Neural-network predictions for possibly hypothetical materials (not first-principles results).

ML-r2SCAN+rVV10 run on ordered Rb0.5K0.5Si3As3(100) surface in Pm, #6, from the bulk band edges finished: ionisation energy = 3.10 eV
ML-DFT-HSE06 run on Y2Bi2TeSeO4(021) surface in P-1, #2, from the bulk band edges finished: ionisation energy = 4.76 eV
ML-DFT-HSE06 run on CdGa4As4Se(01-12) surface in R3m, #160, from the bulk band edges finished: ionisation energy = 5.35 eV
ML-DFT-HSE06 run on Fe3CrV2(PO4)6 in P1, (11-1) surface, from the bulk band edges finished: ionisation energy = 7.34 eV
ML-DFT-r2SCAN run on YGaO3(001) surface in Pnna, #52, from the bulk band edges finished: ionisation energy = 6.37 eV
ML-DFT-HSE06 run on Rb7W3Se3ClO12F12(21-31) surface in R3, #146, from the bulk band edges finished: ionisation energy = 7.31 eV
ML-r2SCAN+U run on Ca2RhVO6(10-2) surface in P2_1/c, #14, from the bulk band edges finished: ionisation energy = 4.99 eV
ML-DFT-HSE06 run on Ag3VSe4(210) surface in P-43m, #215, from the bulk band edges finished: ionisation energy = 5.36 eV
ML-DFT-HSE06 run on Cs2CdGeSe4(010) surface in Pc, #7, from the bulk band edges finished: ionisation energy = 5.18 eV
ML-DFT-HSE06 run on Zn2HfO4(101) surface in P2_1/m, #11, from the bulk band edges finished: ionisation energy = 7.36 eV
ML-DFT-HSE06 run on copper diphosphide(10-1) surface in P2_1/c, #14, from the bulk band edges finished: ionisation energy = 5.33 eV
ML-r2SCAN+rVV10 run on SrInSbTe(11-20) surface in R3m, #160, from the bulk band edges finished: ionisation energy = 4.13 eV
ML-DFT-r2SCAN run on BaAlGaSiS6(110) surface in P-4, #81, from the bulk band edges finished: ionisation energy = 6.54 eV
ML-DFT-HSE06 run on NaLi5O3(102) surface in P4/nmm, #129, from the bulk band edges finished: ionisation energy = 4.65 eV
ML-r2SCAN+rVV10 run on KAlTe2(100) surface in I4/mcm, #140, from the bulk band edges finished: ionisation energy = 5.66 eV
ML-DFT-HSE06 run on bismuth sesquioxide(11-20) surface in R3c, #161, from the bulk band edges finished: ionisation energy = 5.67 eV
ML-DFT-HSE06 run on Ag2ZrTe3(10-1) surface in C2/m, #12, from the bulk band edges finished: ionisation energy = 5.11 eV
ML-DFT-r2SCAN run on Ca3Ti2O7(101) surface in I4/mmm, #139, from the bulk band edges finished: ionisation energy = 5.30 eV
ML-DFT-r2SCAN run on Sr3GaHO4 in I4/mcm, (112) surface, from the bulk band edges finished: ionisation energy = 3.32 eV
ML-DFT-HSE06 run on Li3SrWN3(10-14) surface in R-3, #148, from the bulk band edges finished: ionisation energy = 2.97 eV
ML-DFT-HSE06 run on BaZn2Si2O7(110) surface in C2/c, #15, from the bulk band edges finished: ionisation energy = 8.11 eV
ML-DFT-HSE06 run on YZrAsS5(001) surface in P2_12_12_1, #19, from the bulk band edges finished: ionisation energy = 6.72 eV
ML-DFT-HSE06 run on La2CFeO6 in R-3, (0001) surface, from the bulk band edges finished: ionisation energy = 4.14 eV
ML-DFT-HSE06 run on ZnOBN(10-1) surface in C2/c, #15, from the bulk band edges finished: ionisation energy = 6.74 eV